TeO$_2$–TiO$_2$ glass (59 mol% TeO$_2$, 41 mol% TiO$_2$) by ML-r2SCAN with HSE06's shift (remark: a learned potential made the glass; this method failed a lab check) → predicted optical gap E$_{opt}$ from Tauc extrapolation 3.6 eV
As$_{53}$Te$_{21}$Se$_{26}$ glass (at.%) by ML-r2SCAN with HSE06's shift (remark: a learned potential made the glass; this method failed a lab check) → predicted optical gap E$_{opt}$ from Tauc extrapolation 1.0 eV